Pd(111) on TiO2(110) (rutile structure); ML-r2SCAN+rVV10 with HSE06 band edges; n-type barrier height 0.7 eV
Na (110) on top of Al2O3 (0001) (corundum structure); ML-r2SCAN+rVV10 with HSE06 band edges; n-type barrier height 3.0 eV
NiAl(110) on Li2SiO3(100) (lithium metasilicate structure); ML-r2SCAN+rVV10 with HSE06 band edges; n-type barrier height 3.2 eV
CuAu (101) on top of LaGaO3 (120) (orthorhombic perovskite structure); ML-r2SCAN+rVV10 with HSE06 band edges; n-type barrier height 2.7 eV
CuAu(101) on SiO2(101) (α-cristobalite structure); ML-r2SCAN+rVV10 with HSE06 band edges; n-type barrier height 4.1 eV
Ru (0001) on top of Sr-terminated SrSnO3 (010) (orthorhombic perovskite structure); ML-r2SCAN+rVV10 with HSE06 band edges; n-type barrier height 0.4 eV
Al3Sc (111) on top of PbF2 (111) (fluorite structure); ML-r2SCAN+rVV10 with HSE06 band edges; n-type barrier height 1.9 eV
Bi (0001) on top of BN (0001) (layered boron nitride structure); ML-r2SCAN+rVV10 with HSE06 band edges; n-type barrier height 2.9 eV